ML estimates for real and hypothetical materials (not calculations):

At the ML-r2SCAN meta-GGA level, a ZrN/InP (110) stack shows a specific interfacial energy of 1.48 J m-2.
According to ML-r2SCAN meta-GGA, Yb on In2AsP(110) has a specific interfacial energy of -3.12 J m-2.
At the ML-r2SCAN meta-GGA level, a Zn/AlGaN2 (0001) stack shows a specific interfacial energy of 1.08 J m-2.
According to ML-r2SCAN meta-GGA, a Pd3Sn/InAlP2 (001) stack has a specific interfacial energy of 0.53 J m-2.